A fitted model's guesses for real and hypothetical materials (not calculations)

- rhombohedral ErKS2 (R-3m, No. 166): ML-r2SCAN meta-GGA electronic dielectric permittivity ε_el (r2SCAN meta-GGA) 4.50
- Sm3Tm3Ag6Sb8 (I-43d): ML-r2SCAN meta-GGA optical permittivity ε_opt 21.4
- hexagonal F2Ra (P6_3/mmc, No. 194): ML-HSE06 hybrid DFT optical permittivity ε_opt 2.43
- orthorhombic FeLaMnO4 (Pnma, No. 62): ML-r2SCAN+U and HSE06 optical permittivity ε_opt 4.68
- tetragonal Ba2CrO4 (I4/mmm, No. 139): ML-HSE06 hybrid DFT optical permittivity ε_opt 4.84
- SrSc2O4 (Pna21): ML-HSE06, on the structure from r2SCANh ε_∞ (HSE06) 3.90
- triclinic CuO3Sn (P-1, No. 2): ML-r2SCAN meta-GGA optical permittivity ε_opt 5.11
- CaMg2Sb2 (P1): ML-r2SCAN meta-GGA electronic dielectric permittivity ε_el (r2SCAN meta-GGA) 9.2
- tetragonal O6RaSr2 (I-4, No. 82): ML-HSE06 hybrid DFT optical permittivity ε_opt 3.08
- orthorhombic La3O7Sb (C222_1, No. 20): ML-r2SCAN meta-GGA optical permittivity ε_opt 4.16
- Sc2OBr3 (C2/m): ML-r2SCAN meta-GGA optical permittivity ε_opt 5.16
- perovskite DyFeO3: ML-HSE06 hybrid DFT optical permittivity ε_opt 4.98
- tetragonal CaMg2MnS4 (I4/mmm, No. 139): ML-r2SCAN meta-GGA electronic dielectric permittivity ε_el (r2SCAN meta-GGA) 5.65
- tetragonal BeCs2O2 (I4/mmm, No. 139): ML-r2SCAN meta-GGA optical permittivity ε_opt 2.86
- monoclinic As2CdLiP7 (P2_1/c, No. 14): ML-r2SCAN meta-GGA electronic dielectric permittivity ε_el (r2SCAN meta-GGA) 9.1
- monoclinic Al3Ge2RuSb4 (P2_1, No. 4): ML-r2SCAN meta-GGA electronic dielectric permittivity ε_el (r2SCAN meta-GGA) 15.8
- orthorhombic Ca6NbO8 (Cmmm, No. 65): ML-HSE06 hybrid DFT optical permittivity ε_opt 3.51
- NaTlCaO3 (P21/m): ML-HSE06 hybrid DFT optical permittivity ε_opt 3.98
- Bi3Si3O10F (P21): ML-r2SCAN meta-GGA optical permittivity ε_opt 3.60
- cubic S2Sr (Pa-3, No. 205): ML-r2SCAN meta-GGA optical permittivity ε_opt 4.04
- triclinic La2O8PbTe (P-1, No. 2): ML-HSE06 hybrid DFT optical permittivity ε_opt 4.07
- tetragonal Al2CaMgN2O2 (P4/mmm, No. 123): ML-HSE06 hybrid DFT optical permittivity ε_opt 3.90
- orthorhombic Gd3Nb4O13Sr (Pca2_1, No. 29): ML-HSE06 hybrid DFT optical permittivity ε_opt 5.81
- trigonal BaO9Sn3Sr2 (P312, No. 149): ML-r2SCAN meta-GGA electronic dielectric permittivity ε_el (r2SCAN meta-GGA) 3.88